Estimates for ideal, clean interfaces

1. MoP(10-11) (P-6m2) on BaBiO3(010) (C2/m): ML-estimated r²SCAN+rVV10 (remark: this method failed a lab check: work of separation) work of separation W_sep 2.68 J/m²
2. Co(10-11) (P63/mmc) on CdSe(10-10) (P63mc): ML-estimated r²SCAN+rVV10 (remark: this method failed a lab check: work of separation) work of separation W_sep 1.28 J/m²